At the ML-r²SCAN level, Ga₂Rh₃Tl (Cmc2₁) shows an imaginary part of the interband dielectric function at 3 eV of 11.5.
According to ML-r²SCAN, Ga₄Cu₃NiCa₂ (P-4m2) has an imaginary part of the interband dielectric function at 3 eV of 5.46.
At the ML-r²SCAN level, In₂Ho (P6₃/mmc) shows an imaginary part of the interband dielectric function at 3 eV of 18.4.
At the ML-r²SCAN level, Ba2AuZn4Ge3 (P-4m2) shows an imaginary part of the interband dielectric function at 3 eV of 15.5.